Estimated by a model fitted to DFT

estimated HSE06 gives a nearest-neighbor pair of interstitial Na and a S_C substitution in diamond a binding energy of the complex formed via S_C(-1) + Na_i(+1) → S_C–Na_i(0) of 2.54 eV.

ML-estimated HSE06 gives Sc substituting for Ga with Zn at a site normally held by Ga as its nearest neighbour in InGaZnO4 (P2/m) (an ordered alloy) a neutral complex dissociation energy of 0.07 eV.

ML-HSE06 gives a Ni interstitial beside a N atom occupying an O site in monoclinic Ga2O3 a complex binding energy, N_O(-1) + Ni_i(0) → N_O–Ni_i(-1) of 0.36 eV.

surrogate HSE06 predicts that the Cd_Si-P_Si complex in β-Si3N4 has a neutral-state association energy of 4.98 eV.

ML-predicted HSE06 gives Li at an interstitial site next to an interstitial Ni atom in monoclinic HfO2 (P21/c) a neutral binding energy of 0.63 eV.

estimated HSE06 gives the nearest-neighbour configuration of a single C interstitial and a vacancy on the Al sublattice in θ-Al2O3 a charge-conserving binding energy for v_Al(-3) + C_i(-2) → v_Al–C_i(-5) of -1.56 eV.

ML-predicted HSE06 gives a complex of cadmium replacing a zirconium atom and the hafnium vacancy in Hf0.5Zr0.5O2 in hafnia's polar orthorhombic form, with Hf and Zr in alternate (001) planes a pair binding energy (Cd_Zr(-2) + v_Hf(-4) → Cd_Zr–v_Hf(-6)) of -0.85 eV.

estimated HSE06 predicts that an Y atom occupying a Ti site beside substitutional S on the O sublattice in anatase TiO2 (I41/amd) has a complex binding energy with E_F at the conduction band's bottom of -0.11 eV.

surrogate HSE06 predicts that one Hf atom in place of a host Mo atom in the first coordination shell of H at an interstitial site in bulk 2H-MoS2 has a binding energy (positive if they attract) (Hf_Mo(-1) + H_i(+1) → Hf_Mo–H_i(0)) of 0.78 eV.

ML-estimated HSE06 gives a vacancy on the Al site paired with a Be atom at an interstitial site in wurtzite AlN a pair binding energy for a Fermi level at the conduction band's bottom of 2.16 eV.

estimated HSE06 gives a complex of Ag at a Zn site and Te replacing a S atom in zinc-blende ZnS a binding energy for Ag_Zn(0) + Te_S(0) → Ag_Zn–Te_S(0) of 0.47 eV.

estimated HSE06 predicts that an extra, interstitial H atom beside Mn on the Cu site in cuprite Cu2O has a fixed-charge binding energy for Mn_Cu(0) + H_i(0) → Mn_Cu–H_i(0) of 0.88 eV.

ML-predicted HSE06 predicts that a single C interstitial immediately neighbouring Re substituting for Ga in hexagonal GaN has a charge-conserving binding energy for Re_Ga(0) + C_i(0) → Re_Ga–C_i(0) of 1.8 eV.

estimated HSE06 predicts that one Sc atom in place of a host In atom in the first coordination shell of the Be_In substitutional defect in bixbyite In2O3 has a binding energy for all-neutral constituents of 0.18 eV.

surrogate HSE06 gives a complex of Sn on the Zn sublattice and Br substituting for Te at nearest-neighbour separation in ZnTe (F-43m) a binding energy (positive if they attract) (between neutral defects) of 0.53 eV.

estimated HSE06 gives the P_O substitutional defect adjacent to the O_i defect in monoclinic ZrO2 a binding energy (Fermi level at mid-gap) of 4 eV.

estimated HSE06 predicts that the Re_Ga-Li_i complex in zinc-blende GaAs has a complex binding energy with E_F at the valence band's top of -0.48 eV.

surrogate HSE06 predicts that C on B's site next to Si on N's site in h-BN (P63/mmc) has a binding energy (positive if they attract) (C_B(+1) + Si_N(-1) → C_B–Si_N(0)) of 3.06 eV.

ML-predicted HSE06 gives the F interstitial and substitutional Sn on the Ge site on neighbouring sites in germanium a neutral-state association energy of -0.01 eV.

ML-estimated HSE06 predicts that a nearest-neighbor pair of a nitrogen atom occupying a carbon site and substitutional gold on the silicon sublattice in 3C-SiC (F-43m) has a neutral binding energy of 2.81 eV.

surrogate HSE06 gives B on the Zn site paired with Ti at a Zn site in wurtzite ZnO a binding energy associated with B_Zn(+1) + Ti_Zn(+1) → B_Zn–Ti_Zn(+2) of -0.32 eV.

ML-estimated HSE06 gives a missing O atom beside Te at an O site in hexagonal La2O3 a fixed-charge binding energy (q = +4) of 0.53 eV.

ML-HSE06 gives substitutional As on the O site with a single Be interstitial as its nearest neighbour in quartz-type GeO2 a binding energy for As_O(-1) + Be_i(+2) → As_O–Be_i(+1) of 2.56 eV.

ML-estimated HSE06 predicts that a complex of cadmium at a zinc site and niobium replacing a zinc atom in zinc-blende ZnSe (F-43m) has a binding energy (positive if they attract) (Fermi level at the conduction band's bottom) of 0.04 eV.